Source of all values: a machine-learned model estimating the named method's output, not calculations or measurements. Some random noise has been added.

The pair binding energy (neutral defects, isolated defects minus complex) that surrogate HSE06 assigns to interstitial Al next to interstitial Ta in Si2N2O (Cmc21) is 2.5 eV.
In this work, the binding energy E_b (> 0 is attractive) for neutral pair from neutral constituents for Zn_i-Mn_i in ceria (CeO2) (Fm-3m) at the surrogate HSE06 level is about 0.6 eV.
Our surrogate HSE06 estimate of the binding energy of the complex (energy cost of separating the pair) for neutral pair from neutral constituents for a vacancy of O next to Ti on Ga's site in InGaZnO4 (P2/m, an ordered alloy) is about -0.25 eV.
The surrogate HSE06 result for the binding energy (positive if they attract) (between neutral defects) of H on O's site next to interstitial Al in anatase TiO2 (I41/amd) is about 1.14 eV.
Here the association energy for neutral pair from neutral constituents (isolated defects minus complex) for a Br–vacancy defect pair (Br(C)–V(C)) in 4H-SiC is given by surrogate HSE06 as 3.2 eV.
Using surrogate HSE06, we find that the pairing energy (neutral pair from neutral constituents, positive means attraction) for a defect pair of a platinum substitutional on molybdenum and a nitrogen substitutional on sulfur in 2H-molybdenum disulfide (P63/mmc) is about 0.44 eV.
